| Compound | Symmetry | Theory | sub-bandgap reflectance |
|---|---|---|---|
| ZrTa3O6 | R-3 | ML-r2SCAN+U | 0.191 |
| LaWO4Cl | P21/c, monoclinic | ML-r²SCAN | 0.107 |
| Ga6SiGe2O15 | P213, cubic | ML-HSE | 0.081 |
| Al5P3S3 | Pmm2 | ML-r²SCAN | 0.171 |
| TlH3 | Pnma | ML-HSE | 0.149 |
| SrY2S4 (strontium yttrium sulfide) | Pnma, orthorhombic | ML-r2SCAN and r2SCAN+rVV10 | 0.160 |
| CoAsTe | Pca21, orthorhombic | ML-r²SCAN | 0.444 |
| Rh2Zr2O7 | Cc | ML-HSE | 0.179 |
| SrBi2O4 (strontium bismuth oxide) | P-1, triclinic | ML-HSE | 0.120 |
| TiCo2O4 (titanium cobalt oxide) | P42/mbc, tetragonal | ML-HSE | 0.145 |
| SrAlAgSe2S | Cmcm, orthorhombic | ML-HSE | 0.166 |
| CuIrS2 (copper iridium sulfide) | R-3m, rhombohedral | ML-r2SCAN and r2SCAN+rVV10 | 0.279 |